# Surrogate-model predictions (not simulated directly)

1. Zr-terminated orthorhombic perovskite-type CaZrO₃(010) covered by Pt(001): ML-r2SCAN+rVV10 with HSE06 band edges n-type Schottky barrier height 3.0 eV